Estimated by a model fitted to DFT

Ag3Sn(021) [Pmmn] grown on YPO4(110) [I41/amd] by ML-estimated r2SCAN+rVV10 (remark: this method failed a lab check: work of separation) => interfacial work of separation 0.48 J/m^2
Im-3m Na(110) on P6/mmm BaAg5(11-21) by ML-estimated r2SCAN+rVV10 => interfacial work of separation 0.96 J/m^2
SrGa4(101) [I4/mmm] grown on GeSb2Te4(0001) [R-3m] by ML-estimated r2SCAN+rVV10 (remark: this method failed a lab check: work of separation) => interfacial work of separation 0.83 J/m^2
NiAl(110) [Pm-3m] grown on Ag2SO4(011) [Fddd] by ML-estimated r2SCAN+rVV10 (remark: this method failed a lab check: work of separation) => interfacial work of separation 1.9 J/m^2
Pm-3m SrTl(110) on P6/mmm YB2(11-20) by ML-estimated r2SCAN+rVV10 => interfacial work of separation 2.1 J/m^2
FePd(101) [P4/mmm] grown on PrBr3(11-20) [P63/m] by ML-estimated r2SCAN+rVV10 (remark: this method failed a lab check: work of separation) => interfacial work of separation 0.53 J/m^2
Im-3m Ta(110) on Fd-3m C(110) by ML-estimated r2SCAN+rVV10 (remark: this method failed a lab check: work of separation) => interfacial work of separation 6.05 J/m^2
Fm-3m LiBr(100) on Cmce Ba2PdF6(100) by ML-estimated r2SCAN+rVV10 => interfacial work of separation 0.57 J/m^2
Ti2GaN(0001) [P63/mmc] grown on HfW2(110) [Fd-3m] by ML-estimated r2SCAN+rVV10 => interfacial work of separation 4.5 J/m^2
P63/mmc Be(0001) on P42/mnm V8N(100) by ML-estimated r2SCAN+rVV10 => interfacial work of separation 4.57 J/m^2
Pt2Ge3(001) [Pnma] grown on Y3GaO6(110) [Cmc21] by ML-estimated r2SCAN+rVV10 (remark: this method failed a lab check: work of separation) => interfacial work of separation 1.22 J/m^2
ZnGa2O4(110) [Fd-3m] grown on LaScO3(100) [Pnma] by ML-estimated r2SCAN+rVV10 => interfacial work of separation 2.75 J/m^2